At the ML-r2SCAN level, tetragonal Al2Be3SiS8 (space group P-4, no. 81) shows a predicted electronic band gap of 3.05 eV.

According to ML-r2SCAN+rVV10, Y2Mg3P4 (space group R-3m) has an effective mass of a hole (m*h) of 0.48 m0.